Properties predicted by machine learning for real and hypothetical materials.

When Ga5SnAs5Se9 (space group P4322) is calculated with ML-r2SCAN and r2SCAN+rVV10, the static k value is 15.9.
We ran ML-r2SCAN, with HSE06's ε∞ on GaGd3S6 (space group Cmc2_1) and found that its static k value is 13.1.
We ran ML-r2SCAN on Mg2Sb2O7 (space group Fd-3m) and found that its static k value is 14.3.
When Tm2ZnS4 (space group Pnma) is calculated with ML-r2SCAN, the static k value is 12.8.
When AgNbO4Pd (space group P2_1/m) is calculated with ML-r2SCAN, the static k value is 15.3.
When HfMn2Ni5SnO12 (space group R3m) is calculated with ML-HSE06, the static k value is 11.9.
We ran ML-r2SCAN on BaWO4 (barium tungstate) (space group P1) and found that its static k value is 13.5.
We ran ML-r2SCAN on KScF4 (potassium tetrafluoroscandate) (space group C2/m) and found that its static k value is 6.8.
We ran ML-r2SCAN on MgCdSi2Ag4Se8 (space group Pnma) and found that its static k value is 9.8.
We ran ML-r2SCAN on Li6Ca3Al4Bi4P4 (space group Cc) and found that its static k value is 18.4.
We ran ML-r2SCAN on BeCuGeN4P (space group I-4) and found that its static k value is 10.1.
When FeGe2O7Y (space group P2_1/c) is calculated with ML-r2SCAN+U and HSE06, the static k value is 11.8.